All results below come from a machine-learned surrogate that estimates what the named method would give; none is a calculation or measurement. Some random noise has been added.

The relaxed film-substrate work of separation obtained with surrogate r2SCAN for Pb(111) on Al-ended Ti2AlC(0001) (211 MAX structure) with 1.1e15 atoms/cm² of H between them (remark: not checked against measurements) is 0.6 J/m².
The table lists the surrogate HSE06 pair binding strength (energy by which the neutral pair lies below its separate neutral constituents) for the nearest-neighbour configuration of a substitutional Bi atom and Li at an interstitial site in Si (Fd-3m) as -0.10 eV.
For an interface between Bi and Si(111) containing an extra C atom between lattice sites (remark: an idealized interface), we find the surrogate r2SCAN segregation energy (final minus initial energy as the dopant leaves the semiconductor interior for the best interface site) to be about -0.9 eV.
The predicted interfacial segregation energy (energy at the preferred interface site, taking the semiconductor interior as zero) for Zn on a host lattice site located at the SiGe(001)/Rh2Ge boundary (remark: an idealized interface), using surrogate r2SCAN, is -1.0 eV.
For an interstitial N atom bound to a dopant-vacancy complex of composition SV in silicon, the surrogate HSE06 trapping energy (energy released when the neutral cluster binds one more neutral interstitial) is about 4.1 eV.
Here the segregation energy per atom (most stable interface position minus a position inside the semiconductor) for the Ti/Si(110) heterointerface hosting a single S atom replacing Si (remark: an idealized interface) is given by surrogate r2SCAN as -3.19 eV.
Surrogate r2SCAN puts the interface segregation energy (lowest-energy interface site minus semiconductor bulk site) for Te substituting for Ge where amorphous AlLaO3 meets Ge(001) (remark: an idealized interface; a learned potential made the glass) at -1.0 eV.
